Compound	Space group	Case	Theory	Remark	Result
Co3 Ga8 Y3	Immm, No. 71	(001) surface	ML-PBEsol	-	WF 3.75 eV
Cr5Ru8Pt5	Cm	(010) surface	ML-r²SCAN+rVV10	-	WF 4.74 eV
Al4C3 (aluminium carbide)	R-3m, No. 166	Fe replacing Al, in the growth regime where the defect forms most readily	ML-r²SCAN with HSE06 band edges	further charges may be stable	defect formation energy at mid-gap 1.91 eV
P4/mmm TiAlN2(001) [rock salt (100)] on P42/mmc PtS(101)	-	-	ML-r²SCAN+rVV10	this method failed a lab check	ideal work of separation (W_sep) 2.21 J m⁻²
Ba1 Ca1 S2	P4/n, No. 85	single Ca ↔ Ba site swap, charge: 0	ML-r²SCAN+rVV10	-	swap energy ΔE_swap for two nearby atoms 0.54 eV
C6HN2OS4	Fdd2, No. 43	(101) surface	ML-r²SCAN+rVV10	-	WF 5.28 eV
Ca1 Mg3 O4	Pm-3n, No. 223	(110) surface, from the bulk band edges	ML-HSE06	-	E_vac − E_VBM 5.17 eV
ZrMo2(100)/CuBSe2(101)	-	-	ML-r²SCAN+rVV10	this method failed a lab check	ideal work of separation (W_sep) 3.11 J m⁻²
rhenium in tungsten at 500 K	-	-	ML-r2SCAN	-	ΔG_seg (bulk → GB) -0.59 eV
Ga6 Hf1 Pt8 Si3 Zr1	Cmmm, No. 65	-	ML-r2SCAN	-	ΔHf -0.78 eV atom⁻¹
Hf(0001) on Ti-terminated Mn5Si3-type Ti5Si3(0001)	-	-	ML-r²SCAN+rVV10	this method failed a lab check	separation work 3.49 J m⁻²
amorphous Y51Al26La23 oxide	-	-	ML-r²SCAN+rVV10	a learned potential made the glass	material density 5.01 g cm⁻³
MgIn2Ir	P21/m	-	ML-r2SCAN	-	estimated E_gap 0.00 eV
Mo/ZnO(0001) metal-semiconductor junction	-	-	ML-r²SCAN with HSE06 band edges	this method failed a lab check	ΦBn -0.36 eV
O3 Pt3 Sn2 Ti1	C2/m, No. 12	-	ML-r2SCAN	without LO-TO splitting	highest-frequency Γ mode without LO–TO splitting 619 cm^-1
Bi3Se4(0001)/HfIr3(111)	-	-	ML-r²SCAN+rVV10	this method failed a lab check	ideal work of separation (W_sep) 2.32 J m⁻²
Ga1 P1 V2	P6_3/mmc, No. 194	(10-12) surface	ML-r²SCAN+rVV10	-	WF 3.99 eV
Cs2 Ni10 P4 Pd1 Pt5	Cmmm, No. 65	-	ML-r2SCAN	-	Drude plasma energy ħΩ_p 2.75 eV
Al3 Nb1 O20 Sb2 Ti4	C2/m, No. 12	-	ML-r2SCAN	-	estimated E_gap 2.37 eV
PtSi(101) contact on BaZrO3(100)	-	-	ML-r²SCAN+rVV10 with HSE06 band edges	this method failed a lab check	ΦBn 1.55 eV
CaGeOSe2	P212121	Ca migration by the vacancy mechanism, charge: 2, path: the easiest	ML-r²SCAN on a learned potential's paths	-	Em 0.82 eV
a-Te47Ge35Ga18	-	-	ML-r²SCAN+rVV10	a learned potential made the glass	formation energy E_f -0.05 eV atom⁻¹
Co1 Ni1 Rh2	P4/mmm, No. 123	-	ML-r2SCAN	-	ΔHf 0.01 eV atom⁻¹
a-SrO-MgO-TiO2 (37 mol% MgO and 21 mol% TiO2, balance SrO)	-	-	ML-r²SCAN+rVV10	a learned potential made the glass	material density 3.89 g cm⁻³